Rough figures, taken from calculations and perturbed at random

{"formula": "corundum (Al2O3)", "case": "gallium at the aluminum position", "xc": "approximate HSE06", "remark": "some electrons of Ga_Al(-2) may be the host's own", "(0/-2) level relative to the valence band maximum [eV]": 7.95}
{"formula": "C", "sg": "Fd-3m", "case": "Al on C's site next to P on C's site", "xc": "approximate HSE06", "(+1/0) level relative to the valence band maximum [eV]": 0.77}